Estimated by a model fitted to DFT

Nb21S8(110) with a RuAl(110) overlayer was studied in surrogate r2SCAN+rVV10, where its work of separation equals 4.11 J/m².
Within surrogate r2SCAN+rVV10, CuBr(110) with a ZnSe(110) overlayer is found to have a work of separation of 0.74 J/m².
Within surrogate r2SCAN+rVV10, Fm-3m TaN(100) on Fd-3m Pd13Te3(100) is found to have a work of separation of 2.57 J/m².
PdCoO2(0001) with a TiSi2(111) [Fddd] overlayer was studied in surrogate r2SCAN+rVV10, where its work of separation equals 4.78 J/m².
BiOI(001) with a W2B(211) overlayer was studied in surrogate r2SCAN+rVV10 (remark: this method failed a lab check: work of separation), where its work of separation equals 0.74 J/m².
YGe3(010) with a W2C(010) overlayer was studied in surrogate r2SCAN+rVV10, where its work of separation equals 3.39 J/m².
Within surrogate r2SCAN+rVV10, Sc2C(0001) with a LaRh(010) overlayer is found to have a work of separation of 1.96 J/m².
Within surrogate r2SCAN+rVV10, Ta2C(10-10) with a Ta2N(10-10) overlayer is found to have a work of separation of 5.01 J/m².
Within surrogate r2SCAN+rVV10, LaMg2(110) with an Ir3Ge7(110) overlayer is found to have a work of separation of 2.72 J/m².
Within surrogate r2SCAN+rVV10, TcP3(100) with a FePd(001) overlayer (remark: this method failed a lab check: work of separation) is found to have a work of separation of 3.92 J/m².
Within surrogate r2SCAN+rVV10, P-421c Pd4S(100) on C2/m ZnV2O6(201) (remark: this method failed a lab check: work of separation) is found to have a work of separation of 1.07 J/m².
Within surrogate r2SCAN+rVV10, AlNbO4(20-1) with an InN(10-10) overlayer is found to have a work of separation of 0.79 J/m².